crystal, symmetry, method, result
orthorhombic Au2S3Sn, Cmc21, ML-r2SCAN+rVV10 shifted to the HSE06 gap, long-wavelength index of refraction 2.6
orthorhombic Ir5K6Pt, Immm, ML-DFT (r2SCAN), color coordinate L* 69
monoclinic CuSiZr2, P21/m, ML-DFT (r2SCAN), mean phonon frequency 193 cm⁻¹
RbO (011) (Immm)/CsS (010) (Immm) heterojunction, -, ML-r2SCAN+rVV10 with HSE06 band edges, conduction-band offset (film minus the substrate) 1.3 eV